A fitted model's guesses for real and hypothetical materials:

According to ML-r2SCAN meta-GGA, ZrCaCu [Cmcm] has a minimum unscreened plasma energy over polarizations of 2.16 eV.

At the ML-r2SCAN meta-GGA level, CsMn2Mg2 [I4/mmm] shows an ε″(633 nm) of 11.4.

At the ML-r²SCAN with HSE06 band edges level, Ge on Ta's site in Sr3Ta6Si4O26 [P-62m] (in the growth that favours it most) (remark: further charges may be stable) shows a defect formation energy at the valence band maximum (q = +2) of 0.14 eV.

According to ML-r2SCAN meta-GGA, cubic perovskite BaThO3 has a predicted Eg (direct) of 4.02 eV.

According to ML-r²SCAN+rVV10, non-crystalline Ge28In7Se65 (remark: a learned potential made the glass) has a mean nearest-neighbour bond distance of 2.439 Å.

According to ML-r²SCAN+U, Sr2YBO5 [Cmc21] (T = 300 K) has a specific-heat-weighted anharmonic phonon linewidth in percent of frequency of 2.40.

At the ML-r²SCAN shifted to the HSE06 gap level, Y4ZnO9 [P2/c] shows a threshold energy for direct absorption of 10 per micrometer of 5.62 eV.

At the ML-r2SCAN meta-GGA level, Sr6GaBN6 [Pna21] shows a vibrational free energy F_vib at T = 600 K of -90 meV per atom.

According to ML-r2SCAN meta-GGA, Ca2Sc3Ti3Co8Rh8 [P3m1] has a ρλ product along the best axis of 20.3 ×10⁻¹⁶ Ω m².

At the ML-r²SCAN+rVV10 level, Cs2LuAg3HgTe6 [Imm2] shows a band gap pressure coefficient of -63 meV/GPa.

According to ML-r²SCAN+rVV10, Ca2Au2Sb [P4/mbm] has a visible light transmittance of a 10 nm film of 27.7 %.

According to ML-HSE06 + spin-orbit coupling, the In0.1875Al0.75Ga0.0625As–In0.9375Ga0.0625P heterointerface, strained to GaAs (001) has a predicted bandgap of the second layer of 1.45 eV.

According to ML-r²SCAN+rVV10, a Fe(110)/Mo2N(001) stack (remark: this method failed a lab check) has an adhesion energy Wad (capped at twice the metal's surface energy) of 3.92 J/m^2.

At the ML-r²SCAN+rVV10 level, La4SnAs2O [P2/m] shows a volume of 28.4 Å3/atom.

According to ML-r²SCAN+rVV10, LiBiBr4 [P2/m] has an electron effective mass mn* (density of states) of 0.71 m₀.

According to ML-r2SCAN meta-GGA, PdAg5Zn6 [Immm] has a transverse contraction ratio of 0.389.